Estimates from a network trained on simulations for known or invented materials:

Li4KCuO3 in Immm was studied in ML-r2SCAN+rVV10, where its shear modulus G equals 35.1 GPa.

Within ML-r2SCAN, Y2MnGe3 in R-3m is found to have a shear modulus G of 51 GPa.

Y3ScTe5S in P1 was studied in ML-r2SCAN+rVV10, where its shear modulus G equals 24.9 GPa.

Within ML-r2SCAN+U+rVV10, RbNpSbO6 in Imma is found to have a shear modulus G of 68 GPa.

Sr5Ca2Ce4P10 in P3 was studied in ML-r2SCAN, where its shear modulus G equals 36.3 GPa.

PrY3(BO3)4 in R32 was studied in ML-r2SCAN+U, where its shear modulus G equals 36.6 GPa.

Within ML-r2SCAN, TaNiGa in F-43m is found to have a shear modulus G of 103 GPa.

BaCu13 in I-4m2 was studied in ML-r2SCAN, where its shear modulus G equals 37.6 GPa.